CePt2B2C [I4/mmm, #139] / ML-r2SCAN+rVV10 / incompressibility 209 GPa